We used a machine-learned model to estimate what the named method would give for every value below; these are not calculations or measurements. Some random noise has been added.

The value we adopt for the ML-predicted HSE complex binding energy for neutral pair from neutral constituents (isolated defects minus complex) of a nearest-neighbor Ag(B)–Zrᵢ pair in cubic boron arsenide is 2.73 eV.
For the relaxed separation work (lower of the values for leaving the impurity on the film or on the substrate) for a film of lead(001) on nickel monosilicide (011) (MnP type) with an amount of carbon equivalent to 0.56 ML at the interface (remark: this method has passed no lab check, and failed one on pairs that react), the ML-predicted r²SCAN+rVV10 value is 1.1 J m-2.
The binding energy of the added interstitial obtained with ML-predicted HSE for the vacancy-centred C3V cluster in germanium (Ge) after capturing the nitrogen interstitial (remark: all defects neutral) is 3.6 eV.
The work of adhesion (energy per area to part the interface into relaxed surfaces, leaving the impurity where the energy is lower) for the lead(001)/N-terminated Ti3AlN(001) (antiperovskite type) boundary decorated with 8.2 atoms of sulfur per square nanometre (remark: this method has passed no lab check, and failed one on pairs that react), according to ML-predicted r²SCAN+rVV10, is 0.64 J m-2.
Note on the nitrogen-on-Si substitution at the plane of contact between Ta0.8Zr0.2O2.4 and SiGe3(001) (remark: an idealized interface; a learned potential made the glass): interface segregation energy with ML-predicted r²SCAN is about -1.5 eV.
The table lists the ML-predicted HSE neutral-interstitial binding energy for an extra chlorine atom between lattice sites attached to a cluster of three N substituted next to a vacancy in Ge as 4.62 eV.
Based on ML-predicted r²SCAN, the dopant segregation energy (positive if the dopant prefers the semiconductor interior to every interface site) for the hafnium silicate/silicon(100) heterointerface hosting the Li_i defect (remark: an idealized interface; a learned potential made the glass) is estimated at -1.9 eV.
ML-predicted HSE predicts the complex binding energy (sum of the two neutral formation energies minus that of the neutral pair) for a complex of titanium occupying one W site and the H_Se substitutional defect at nearest-neighbour separation in tungsten diselenide monolayer to be about 1.4 eV.
Our ML-predicted HSE estimate of the pair binding energy (neutral defects, positive means attraction) for the gold–tantalum complex (Au_i–Ta_Zn) in zincblende zinc sulfide (F-43m) is 1.9 eV.
If ML-predicted r²SCAN+rVV10 is used for nickel monosilicide (011) (MnP type) coated with gold(001), with 1.1e15 atoms/cm² of chromium at the boundary (remark: this method has passed no lab check, and failed one on pairs that react), the resulting film-substrate work of separation (including relaxation, with the impurity remaining on the surface where it is more stable) is 2.9 J m-2.
Note on interstitial Ag next to interstitial B in CaF2 (Fm-3m): pairing energy (neutral defects, positive means attraction) with ML-predicted HSE is about 1.3 eV.
Question: For chromium(110) in contact with Ta-terminated tantalum nitride (0001) (tungsten carbide structure) across an interface containing fluorine at an areal density of 8.7 nm^-2 (remark: this method has passed no lab check, and failed one on pairs that react), what is the separation energy per unit area (after relaxation, impurity kept on the side that minimizes the energy) in ML-predicted r²SCAN+rVV10? Answer: about 1.37 J m-2.
Question: For one indium atom in place of a host Si atom at the interface of molybdenum on silicon(110) (remark: an idealized interface), what is the segregation energy (energy change on moving the dopant from inside the semiconductor to its most stable interface site) in ML-predicted r²SCAN? Answer: -1.2 eV.
At the ML-predicted HSE level, the pairing energy (energy cost of separating the pair) for neutral defects for B on Zn's site next to S on Se's site in zinc-blende ZnSe (F-43m) is 0.28 eV.
